# Neural-network predictions for known or invented materials (not first-principles results)

Compound & Space group & Case & Functional & Result \\
\hline
olivine-type NaLuGeO₄ & - & Na–Ge exchange defect, charge: 0 & ML-r2SCAN & energy to exchange two nearby atoms 3.86 eV \\
ScPdGa4 & Cmcm & (001) surface & ML-r2SCAN & surface energy 1.13 J/m2 \\